Q: What does ML-r2SCAN give for ErV<sub>2</sub>Cr<sub>9</sub>(10-14) (R-3m)?
A: The surface energy γ is 2.28 J/m^2.

Q: What does ML-r2SCAN give for Mg in dilute solid solution in hafnium metal (P6<sub>3</sub>/mmc)?
A: The E<sub>sol</sub> relative to the pure solute element is 0.38 eV.

Q: What does ML-r2SCAN give for BiGaO<sub>3</sub> (P4<sub>1</sub>2<sub>1</sub>2) (remark: without LO-TO splitting)?
A: The highest phonon wavenumber at q = 0 (without LO–TO splitting) is 725 cm⁻¹.

Q: What does ML-r²SCAN+rVV10 give for rhodium(111) bonded to C-ended ζ-Fe2N-structured ditungsten carbide (110) (remark: this method failed a lab check)?
A: The W<sub>sep</sub> is 4.05 J/m^2.

Task: estimate the ML-r2SCAN result for MgV<sub>6</sub>Ge<sub>6</sub>(21-30) (P6/mmm).
Answer: electron work function 4.04 eV

Task: estimate the ML-HSEsol result for Cs16CoHg7I8Br24 (Cm).
Answer: estimated band gap 3.06 eV

Task: estimate the ML-r²SCAN+rVV10 result for copper(001) bonded to anti-rutile-structured dititanium nitride (110) (remark: this method failed a lab check).
Answer: W<sub>sep</sub> 3.17 J/m^2

Task: estimate the ML-RPBE result for IrFeB<sub>2</sub>(140) (Amm2).
Answer: RPBE E<sub>ad</sub>(CO) -1.40 eV

Q: What does ML-r²SCAN+rVV10 give for V3Cr2Se3O7 (R-3m)?
A: The shear modulus μ is 42.9 GPa.

Task: estimate the ML-r2SCAN result for Lu<sub>2</sub>Fe<sub>3</sub>Ge (R-3m).
Answer: formation energy from the elements -0.28 eV/atom

Task: estimate the ML-r2SCAN result for Al<sub>2</sub>SeS<sub>2</sub> (I4<sub>1</sub>md).
Answer: effective mass of electrons 0.47 m0

Task: estimate the ML model of a dielectric-dependent hybrid+SOC result for the Sr<sub>0.5</sub>Pb<sub>0.5</sub>SnO<sub>3</sub>/barium stannate heterojunction on a (001) Ba<sub>0.5</sub>Sr<sub>0.5</sub>HfO<sub>3</sub> substrate (remark: this method failed a lab check).
Answer: valence-band edge of Sr<sub>0.5</sub>Pb<sub>0.5</sub>SnO<sub>3</sub> above that of BaSnO<sub>3</sub> 0.83 eV

Task: estimate the ML-r2SCAN result for Nb<sub>3</sub>Ni<sub>2</sub>(211) (I-42m).
Answer: surface energy γ 2.49 J/m^2

Task: estimate the ML-r2SCAN result for the a-SiO<sub>2</sub>/a-HfO<sub>2</sub> interface with Ba–Tl oxide interlayer (cation ratio 75:25) (remark: a learned potential made the glass; this method failed a lab check; the HfO2 is largely crystalline).
Answer: shift in threshold voltage -1.325 V

Q: What does ML-HSE06 give for C<sub>8</sub>H<sub>5</sub>BF<sub>3</sub>IO<sub>4</sub> (P-1)?
A: The estimated band gap is 4.05 eV.

Task: estimate the ML-r²SCAN and r²SCAN+rVV10 result for Cs4CaBr6 (R-3c).
Answer: static dielectric constant ε<sub>0</sub> 5.86

Q: What does ML-r²SCAN+rVV10 give for diplatinum silicide (100)/barium selenide (100) (remark: this method failed a lab check)?
A: The W<sub>sep</sub> is 1.03 J/m^2.

Q: What does ML-r²SCAN+rVV10 give for bilayer CrTeSe4 (remark: this method failed a lab check)?
A: The work of separation W<sub>sep</sub> is 0.330 J/m^2.

Q: What does ML-HSE06+SOC give for the InGaSb (In fraction 0.375)/AlAsSb (Sb fraction 0.9375) heterojunction on a (110) InAs substrate (remark: this method failed a lab check)?
A: The conduction-band edge of AlAs<sub>0.0625</sub>Sb<sub>0.9375</sub> above that of In<sub>0.375</sub>Ga<sub>0.625</sub>Sb is 0.43 eV.

Task: estimate the ML-r2SCAN result for K<sub>3</sub>GdI<sub>6</sub> (P2<sub>1</sub>/c).
Answer: formation energy from the elements -1.67 eV/atom

Q: What does ML-DD-RSH-CAM with spin-orbit coupling give for Ag<sub>3</sub>PO<sub>3</sub> (R3c)?
A: The estimated band gap is 2.45 eV.

Task: estimate the ML-r2SCAN result for YMgSc<sub>5</sub>Pd<sub>4</sub> (P-62m).
Answer: electrical resistivity at 300 K 85 μΩ·cm

Task: estimate the ML-r²SCAN+rVV10 result for amorphous Sn82Mg11Mo7 oxide (remark: a learned potential made the glass).
Answer: ΔE<sub>f</sub> -1.89 eV/atom

Task: estimate the ML-r²SCAN+U result for the (001) surface of Sc3Mg4Sb2O12 (C2/c).
Answer: ionisation energy 4.83 eV

Q: What does ML-r²SCAN+U give for Cu3Pa7O19 (C2)?
A: The effective mass of electrons is 13.9 m0.

Q: What does ML-r2SCAN give for Cs<sub>2</sub>Cu<sub>2</sub>SeS (Amm2)?
A: The bulk modulus B<sub>0</sub> is 15.1 GPa.

Q: What does ML-r²SCAN+U give for Ca<sub>3</sub>CoMnO<sub>6</sub> (C2/c)?
A: The shear modulus μ is 71 GPa.

Q: What does ML-r2SCAN give for Ni<sub>6</sub>InAl (P-6m2)?
A: The bulk modulus B<sub>0</sub> is 185 GPa.

Q: What does ML-r2SCAN give for Hf<sub>12</sub>Fe<sub>8</sub>Cu<sub>3</sub>Ag (I-42d)?
A: The formation energy from the elements is -0.09 eV/atom.

Task: estimate the ML-r²SCAN+rVV10 result for the Ta<sub>2</sub>ClS<sub>6</sub> bilayer (remark: this method failed a lab check).
Answer: work of separation W<sub>sep</sub> 0.299 J/m^2

Q: What does ML-r2SCAN give for the S–Se exchange defect in Cd<sub>5</sub>Bi<sub>6</sub>Se<sub>7</sub>S<sub>7</sub> (R3m) (charge: 0)?
A: The total energy change on exchanging the positions of two nearby atoms is -0.13 eV.

Task: estimate the ML-HSE06 result for holmium(III) phosphate (I4<sub>1</sub>/amd).
Answer: electronic dielectric constant 3.01